- AlMg2NaSe4 (Pmn2_1, No. 31): ML-DFT (r2SCAN) predicted band gap 3.29 eV